Approximate values: calculated results with some random noise added.

What does approximate r²SCAN give for the upper bound on the migration barrier (in all three dimensions) of interstitial O diffusion in C54 TiSi₂? 0.44 eV.
For H migration by the interstitial mechanism in SiO2 (P3221, α-quartz, charge -1), we find the approximate r²SCAN upper bound on the migration barrier (in all three dimensions) to be about 0.1 eV.
Next is interstitial Co diffusion in corundum Al₂O₃ (3+ charge state) (remark: At the highest saddle the closed shell isn't the lowest electronic state; If the spin changes on the way, to 4 unpaired electrons, the barrier in r2SCAN in the smaller cell could be as low as 4.15 eV; If the spin changes on the way, to 2 unpaired electrons, the barrier in r2SCAN could be as low as 3.87 eV; If the spin changes on the way, to 2 unpaired electrons, the barrier in HSE06 could be as low as 3.60 eV), where approximate r²SCAN puts the upper bound on the migration barrier (in all three dimensions) at about 5.5 eV.
For the upper bound on the migration barrier (in all three dimensions) for interstitial K diffusion in ordered crystalline InGaZnO₄ (1+ charge state) (remark: r2SCAN's barrier changed by -0.36 eV from the smaller supercell to the larger, so it may not be converged in the cell's size; In r2SCAN a form with the displaced host atom further from the guest, or the host further rearranged, lies up to 0.2 eV below the lowest compact form), the approximate r²SCAN value is 2.15 eV.
The approximate r²SCAN upper bound on the migration barrier (in all three dimensions) for interstitial Mn diffusion in rhombohedral YOF (3+ charge state, unpaired electrons: 4) (remark: r2SCAN's barrier changed by +0.32 eV from the smaller supercell to the larger, so it may not be converged in the cell's size; In r2SCAN a form with the displaced host atom further from the guest, or the host further rearranged, lies up to 0.4 eV below the lowest compact form; In r2SCAN the search met a form with two or more host atoms on other elements' sites, 2.9 eV under the path's top; The r2SCAN search in 96 sites also met a path whose top is at only about 2.0 eV; The lowest form's or the saddle's largest moves, in the smaller cell and then in HSE06, add up to over 0.8 Å, so HSE06's value is less sure) is 3.88 eV.
The short answer is that the approximate r²SCAN upper bound on the migration barrier (in all three dimensions) for interstitial K diffusion in zircon-type HfSiO₄ (1+ charge state) is 2.4 eV.
The approximate r²SCAN number for the upper bound on the migration barrier (in all three dimensions) of interstitial F diffusion in tetragonal SrTiO₃ (1- charge state) is about 0.95 eV.
Evaluating the upper bound on the migration barrier (within the (0 0 1) plane) for Sb migration by the interstitial mechanism in GeO2 (P42/mnm, rutile, charge +5) with approximate r²SCAN gives 3.1 eV.
The approximate r²SCAN value of the upper bound on the migration barrier (in all three dimensions) for vacancy-assisted diffusion of substitutional Hf on Al sites in θ-Al₂O₃ (2- charge state) is about 3.5 eV.
